Output of a DFT surrogate for known or invented materials (not calculations)

Within ML-DFT-r2SCAN, amorphous 65.6MgO–26.9TiO2–7.5Ta2O5 (mol%) (remark: a learned potential made the glass) is found to have a formation energy of -2.9 eV atom⁻¹.
Within ML-r2SCAN+D3, amorphous Sb8Ge7Se45Te40 (remark: a learned potential made the glass) is found to have a formation energy of 0.0 eV atom⁻¹.
amorphous 25La2O3–48.5SiO2–18.9Sc2O3–7.6Ta2O5 (mol%) was studied in ML-DFT-r2SCAN (remark: a learned potential made the glass), where its formation energy equals -3.4 eV atom⁻¹.
Within ML-DFT-r2SCAN, amorphous 71SiO2–29Y2O3 (mol%) (remark: a learned potential made the glass) is found to have a formation energy of -3.3 eV atom⁻¹.